Estimates from a network trained on simulations for known or invented materials (not simulated directly)

With ML-DD-RSH-CAM, we obtain for silicon replacing boron in Li₃BS₃ (lithium orthothioborate) [#62] (remark: further charges may be stable) a (+/0) donor level above the valence band of 2.8 eV.

Calculations on Pm on As's site in GaAsO4 [P3121] with ML-HSE06 (remark: further charges may be stable; 4f levels left out) yield a (+/0) donor level above the valence band of 1.8 eV.

With ML-r2SCAN with HSE06 band edges, we obtain for fluorine replacing oxygen in Fe₂O₃ (ferric oxide) [#167] (remark: further charges may be stable) a (+/0) donor level above the valence band of 3.1 eV.

Calculations on aluminum replacing cadmium in spinel CdRh₂O₄ with ML-HSE06 (remark: further charges may be stable) yield a (+/0) donor level above the valence band of 2.4 eV.

Calculations on interstitial gallium in GaNbO₄ (gallium niobate) [#30] with ML-r2SCAN with HSE06 band edges (remark: further charges may be stable) yield a (+/0) donor level above the valence band of 4.1 eV.

Calculations on Ni on Cu's site in AgCuCdSiSe4 [I-4] with ML-HSE06 (remark: further charges may be stable) yield a (+/0) donor level above the valence band of 0.7 eV.

With ML-HSE06, we obtain for zinc replacing lithium in Li₂Pt(IO₃)₆ [#143] (remark: further charges may be stable) a (+/0) donor level above the valence band of 2.3 eV.

With ML-r2SCAN with HSE06 band edges, we obtain for an interstitial lithium atom in Sr(NO₃)₂ (strontium nitrate) [#205] (remark: further charges may be stable) a (+/0) donor level above the valence band of 4.3 eV.

With ML-HSE06, we obtain for aluminum replacing boron in BiBS₃O₁₂ [#15] (remark: further charges may be stable) a (+/0) donor level above the valence band of 0.7 eV.

Calculations on interstitial oxygen in Fe₂MoO₆ [#41] with ML-r2SCAN with HSE06 band edges (remark: further charges may be stable) yield a (+/0) donor level above the valence band of 1.3 eV.

Calculations on a fluorine antisite on the oxygen site in Al₂HfO₄F₂ [#62] with ML-r2SCAN with HSE06 band edges (remark: further charges may be stable) yield a (+/0) donor level above the valence band of 6.1 eV.

Calculations on praseodymium replacing barium in BaSb₈ [#2] with ML-r2SCAN+rVV10 with HSE06 band edges (remark: further charges may be stable; 4f levels left out) yield a (+/0) donor level above the valence band of 0.5 eV.

With ML-r2SCAN with HSE06 band edges, we obtain for fluorine replacing oxygen in Au₃ScO₆ [#2] (remark: further charges may be stable) a (+/0) donor level above the valence band of 1.4 eV.

With ML-r2SCAN with HSE06 band edges, we obtain for chlorine replacing oxygen in BaWO₄ (barium tungstate) [#88] (remark: further charges may be stable) a (+/0) donor level above the valence band of 4.0 eV.

With ML-r2SCAN with HSE06 band edges, we obtain for Sc on Sr's site in SrZrV2O8 [I-4m2] (remark: further charges may be stable) a (+/0) donor level above the valence band of 3.5 eV.

With ML-r2SCAN with HSE06 band edges, we obtain for an arsenic antisite on the silicon site in InSiAs [#44] (remark: further charges may be stable) a (+/0) donor level above the valence band of 1.0 eV.

With ML-r2SCAN with HSE06 band edges, we obtain for interstitial vanadium in SrV₂O₆ (strontium metavanadate) [#60] (remark: further charges may be stable) a (+/0) donor level above the valence band of 2.8 eV.

With ML-HSE06, we obtain for N vacancy in Na9H7NO4Zn [C2/c] (remark: further charges may be stable) a (+/0) donor level above the valence band of 2.1 eV.

Calculations on a polonium vacancy in Ba₂OPo [#8] with ML-HSE06 (remark: further charges may be stable) yield a (+/0) donor level above the valence band of 2.2 eV.

Calculations on Sm on Ca's site in BaCa2Pb4S7 [P1] with ML-r2SCAN+rVV10 with HSE06 band edges (remark: further charges may be stable; 4f levels left out) yield a (+/0) donor level above the valence band of 2.1 eV.

With ML-HSE06, we obtain for selenium replacing arsenic in BaSr₂As₂ [#164] (remark: further charges may be stable) a (+/0) donor level above the valence band of 2.0 eV.

With ML-r2SCAN with HSE06 band edges, we obtain for aluminum replacing zinc in Mg₂ZnP₂ [#156] (remark: further charges may be stable) a (+/0) donor level above the valence band of 1.6 eV.

Calculations on interstitial H in InAs [F-43m] with ML-r2SCAN+rVV10 with HSE06 band edges (remark: further charges may be stable) yield a (+/0) donor level above the valence band of 0.4 eV.

Calculations on N on Se's site in AgInTeSe3 [P21/m] with ML-r2SCAN+rVV10 with HSE06 band edges (remark: further charges may be stable) yield a (+/0) donor level above the valence band of 0.0 eV.